Estimates, from a fitted model

Columns: ML-estimated high-frequency dielectric constant; ML-estimated formation energy [eV/atom]; ML-estimated highest Raman-active frequency [meV]; ML-estimated linear thermal expansion coefficient [10⁻⁶/K]; ML-estimated average atomic volume [Å³]
Zr3Ca2NF13 = 2.58 -3.89 82.3 13.8 12.7
Ge0.75Sn0.25SeS = 6.0 -0.41 50.4 10.9 27
Sm6Cs4Ge6S5Te12 = 7.9 -1.16 37.3 18.4 33
Fe12Mg2Ca2O22 = 5.3 -2.04 88.5 9.4 10.6
Al0.64In0.13Ga0.23As0.2N0.8 = 5.6 -0.97 91.8 4.8 13.2
Mn2HoSbO6 [Fm-3m, no. 225] = 4.05 -2.45 88.9 8.2 12.0
HgZn4Te4S = 7.7 -0.55 38.8 7.9 27
Ba2Zn2Fe12Se22 [R-3m] = 10.6 -0.62 36.0 14.9 22
ZnInSbS = 8.9 -0.46 36.5 7.4 27
CdGaInO4 = 3.88 -1.90 79.8 6.5 12.6
Pt4Cd3CaO12 = 6.6 -1.19 79.4 8.2 11.6
Al0.41In0.05Ga0.54N0.9C0.1 = 4.78 -0.96 109 4.3 11.4
In17Si12 = 20.6 0.05 38.5 14.0 24
Ti4Cu3BaO12 = 6.2 -2.61 92.1 9.1 10.6
ScRe3O12 = 3.54 -2.02 133 11.8 16.7
AlF7Ge = 1.92 -3.21 92.7 18.2 11.7
CoBr3 (cobalt tribromide) = 5.2 -0.59 34.2 27.8 26
YTbO3 = 3.87 -3.89 76.3 8.7 14.4
BaSi7P10 = 10.3 -0.40 69.8 7.4 20
Al3Tl5Fe3S10 = 6.2 -0.81 58.6 12.4 24
Rb4MnI3Br3 = 2.99 -1.66 20.1 34.5 40
Cu2ZnSn0.11Ge0.89S4 = 6.9 -0.58 47.9 9.4 18.9
Ti4ZnCu3O12 = 6.1 -2.40 92.1 9.4 10.0
Na2Rb3I3Cl2 = 2.68 -1.83 21.1 41.8 37
Cu1.96Ni0.03O0.97 = 7.0 -0.59 76.1 0.4 12.8
Cs2Se [Fm-3m] = 3.72 -1.31 11.8 33.2 46
Si0.2Ge0.8Se [Pnma, no. 62] = 10.6 -0.33 49.0 14.2 24
Cd0.75In2.1Ag0.2Te3.94Se0.06 = 8.5 -0.42 23.7 9.7 34
EuCd2P1.2As0.8 = 13.2 -0.76 28.6 12.8 24
Cs2SbBr5 = 4.00 -1.38 24.2 36.3 39
HfRbCl5 = 2.85 -2.19 43.8 29.0 30
PrNbO4 (praseodymium orthoniobate) = 4.55 -3.39 100 9.3 13.6